Learned estimates of DFT results (not first-principles results)

Task: estimate the ML-r2SCAN+rVV10 result for CsKCuBr4 [P21/m].
Answer: estimated least direct gap 0.50 eV

Task: estimate the ML-HSE06 result for cubic TcPaLiP [F-43m].
Answer: estimated least direct gap 0.83 eV

Task: estimate the ML-r2SCAN+rVV10 result for BiCu3SnS4 [Pbca].
Answer: estimated least direct gap 0.92 eV

Q: What does ML-HSE06 give for monoclinic NiLa2O8 [C2/m]?
A: The estimated least direct gap is 2.43 eV.

Q: What does ML-r2SCAN+rVV10 give for Mn2SiS6 [P-3m1]?
A: The estimated least direct gap is 0.60 eV.

Task: estimate the ML-r2SCAN result for triclinic PbNdCe2Li2Na2O8 [P-1] (remark: 4f levels left out).
Answer: estimated least direct gap 0.33 eV

Q: What does ML-HSE06 give for tetragonal Lu5RbTe4S4 [P42/mnm]?
A: The estimated least direct gap is 1.69 eV.

Q: What does ML-r2SCAN+rVV10 give for monoclinic RhAuCl4 [C2/c]?
A: The estimated least direct gap is 1.48 eV.

Task: estimate the ML-r2SCAN+U result for TiO(SeO4) [P-1].
Answer: estimated least direct gap 3.16 eV

Task: estimate the ML-r2SCAN result for orthorhombic CuAgRb2F8 [Immm].
Answer: estimated least direct gap 1.63 eV

Q: What does ML-HSE06 give for monoclinic YAgC2O6 [C2/c]?
A: The estimated least direct gap is 5.07 eV.

Q: What does ML-HSE06 give for orthorhombic Ca4O4C3 [Amm2]?
A: The estimated least direct gap is 3.06 eV.

Q: What does ML-HSE06 give for orthorhombic ZrAg3Fr2F12 [Pmn21]?
A: The estimated least direct gap is 2.39 eV.

Task: estimate the ML-HSE06 result for Pb9H9N5O [P-1].
Answer: estimated least direct gap 1.90 eV

Task: estimate the ML-r2SCAN result for orthorhombic NbLaO4 [Cmc21].
Answer: estimated least direct gap 3.60 eV

Task: estimate the ML-HSE06 result for YO(BrO3) [Pmmn].
Answer: estimated least direct gap 4.62 eV